formula  functional  remark  work of separation [J/m²]
Pnma SnS(100) on P63/mmc Ti3AlC2(0001)  ML-r²SCAN+rVV10  this method failed a lab check  3.08
R-3m NaInSe2(11-20) on Pm-3m TmAu(111)  ML-r²SCAN+rVV10  this method failed a lab check  2.12
LaGa2(0001) (P6/mmm) deposited on WB2(0001) (P6_3/mmc)  ML-r²SCAN+rVV10  this method failed a lab check  4.01
SiC(110) (F-43m) deposited on Al5C3N(0001) (P6_3/mmc)  ML-r²SCAN+rVV10  this method failed a lab check  1.68
La2SiO5(010) (P2_1/c) deposited on Sb2Se3(100) (Pnma)  ML-r²SCAN+rVV10  this method failed a lab check  0.45
TiRe(110) (Pm-3m) deposited on Ba3TiS5(001) (I4/mcm)  ML-r²SCAN+rVV10  this method failed a lab check  1.56
Lu2Sn2O7(110) (Fd-3m) deposited on GaP(110) (F-43m)  ML-r²SCAN+rVV10  this method failed a lab check  0.92
YbPd(110) (Pm-3m) deposited on CaMgC2O6(10-14) (R-3)  ML-r²SCAN+rVV10  this method failed a lab check  0.93
Ti6O(10-11) (P-31c) deposited on Ca2Si(100) (Pnma)  ML-r²SCAN+rVV10  this method failed a lab check  2.02
BeF2(10-10) (P3_121) deposited on OsAl2(101) (I4/mmm)  ML-r²SCAN+rVV10  this method failed a lab check  1.37
Bi2Te2S(0001) (R-3m) deposited on GeO2(100) (P4_2/mnm)  ML-r²SCAN+rVV10  this method failed a lab check  0.24
Mg(0001) (P6_3/mmc) deposited on KNdTe2(10-14) (R-3m)  ML-r²SCAN+rVV10  this method failed a lab check  0.48
Sc2Se3(001) (Fddd) deposited on BiOBr(001) (P4/nmm), lattice match 2  ML-r²SCAN+rVV10  this method failed a lab check  0.29
AlGaAs2(112) (P-4m2) [zincblende (110)] deposited on NaF(100) (Fm-3m)  ML-r²SCAN+rVV10  this method failed a lab check  0.40
MgTe(11-20) (P6_3mc) deposited on WSe2(0001) (P6_3/mmc)  ML-r²SCAN+rVV10  this method failed a lab check  0.20
InGaO3(0001) (P6_3/mmc) deposited on SrMg2Bi2(0001) (P-3m1)  ML-r²SCAN+rVV10  this method failed a lab check  1.32
ZrN(100) (Fm-3m) deposited on MgAl2Se4(0001) (R-3m)  ML-r²SCAN+rVV10  this method failed a lab check  0.59
Cu2SnTe3(010) (Imm2) deposited on ZrH2(101) (I4/mmm), lattice match 2  ML-r²SCAN+rVV10  this method failed a lab check  1.08
Ir(110) (Fm-3m) deposited on MoSe2(0001) (P6_3/mmc)  ML-r²SCAN+rVV10  this method failed a lab check  1.53
Pmc21 AlInN2(110) [wurtzite (10-10)] on P-3m1 MgI2(0001)  ML-r²SCAN+rVV10  this method failed a lab check  0.31
Fm-3m PbSe(100) on Fm-3m KBr(100)  ML-r²SCAN+rVV10  this method failed a lab check  0.36
C2/c SrSiO3(10-1) on P-3m1 Sc2C(10-10), fit 3  ML-r²SCAN+rVV10  this method failed a lab check  1.37
P42/mnm Ti2N(210) on Fddd Ag2SeO4(001)  ML-r²SCAN+rVV10  this method failed a lab check  5.45
Im-3m Na(110) on Pa-3 PdAs2(100)  ML-r²SCAN+rVV10  this method failed a lab check  1.40